# Learned estimates of DFT results

According to ML-r2SCAN, the orthorhombic MoRuAs(112) surface [Pnma] has a vacuum work function of 4.53 eV.
According to ML-r2SCAN, the hexagonal NaFe3Sb2(11-21) surface [P6/mmm] has a vacuum work function of 4.04 eV.
According to ML-r2SCAN+rVV10, the monoclinic NdFeC2(021) surface [Cc] has a vacuum work function of 2.89 eV.
At the ML-r2SCAN level, the monoclinic Dy2GaSi(10-1) surface [P2_1/m] shows a vacuum work function of 2.56 eV.
At the ML-r2SCAN level, the orthorhombic Sn2Ge(210) surface [Pnma] shows a vacuum work function of 4.42 eV.
At the ML-r2SCAN level, the tetragonal ScZrNiIr(001) surface [P4/mmm] shows a vacuum work function of 3.99 eV.
At the ML-r2SCAN level, the trigonal TiWP2(10-13) surface [P-3m1] shows a vacuum work function of 4.19 eV.
At the ML-r2SCAN level, the (101) surface of Zn4Ga4Ir4Ru3Rh [Fmm2] shows a vacuum work function of 4.71 eV.